Machine-learning estimates, not calculations

Formula; Symmetry; System; Functional; Remark; Result
zinc-blende GaP; F-43m; Si_Ga-C_i; ML-estimated HSE06; -; E_bind ((Si_Ga-C_i) (q = 0) formed from Si_Ga (q = +1) + C_i (q = -1), positive = bound) 1.01 eV
monoclinic ZrO2; P21/c; Sr_Zr-Li_i; ML-predicted HSE06; -; E_bind (neutral pair from neutral constituents, positive = bound) 3.99 eV
2H-AlN; -; Cl_N-v_Al; ML-HSE06; shallow levels aren't counted; (+/0) CTL above the VBM 1.59 eV
zinc-blende CdTe; F-43m; He_i diffusion, q = 0; surrogate HSE06; -; migration barrier 0.61 eV